ML estimates

- CsUNbO6 in Imma, orthorhombic: ML-r²SCAN effective mass of electrons 24 m_e
- C5H12Cl2N4OZn in P-1, triclinic: ML-r²SCAN+rVV10 effective mass of electrons 5 m_e